Formula	Space group	Case	Theory	Remark	Result
LaMg3As3	R-3	interstitial La	ML-r2SCAN+rVV10 with HSE06 band edges	further charges may be stable	(+/0) defect level above the top of the valence band 1.5 eV
β-Al0.75Ga1.25O3/β-Al0.25In0.25Ga1.5O3 heterostructure on β-Al0.5Ga1.5O3(010)	-	-	an ML model of a dielectric-dependent hybrid with spin–orbit coupling	this method failed a lab check	hole barrier from β-Al0.75Ga1.25O3 into β-Al0.25In0.25Ga1.5O3 0.0 eV
amorphous Sb81Al19 oxide	-	-	an ML model of a learned potential	-	density (d) 4.2 g/cm3
stack of two NbS4I monolayers	-	-	ML-r2SCAN+rVV10	this method failed a lab check	reversible work of separation per unit interface area 0.25 J m-2
Ga3 O14 Pt2 Sb1 Sr3	P2_1	Ni_{i}	an ML model of the study of a defect (r2SCAN, against HSE06's band edges)	further charges may be stable	defect formation energy for a midgap Fermi level, minimized over the allowed atomic chemical potentials 2.4 eV
Ca1 Hg3 Se4(211) surface	P-43m	-	ML-r2SCAN+rVV10	-	surface energy per unit area 0.4 J m-2
Al6 Ca2 Mo1 Y1	P2_1/c	-	ML-r2SCAN+U	without LO-TO splitting	ω_max(Γ) 365 cm-1
Ag1 At4 Ga5 Sn2 Tc2	I-4	-	ML-HSE06, on the structure from r2SCAN+D4	-	optical dielectric constant ε∞ calculated with HSE06 13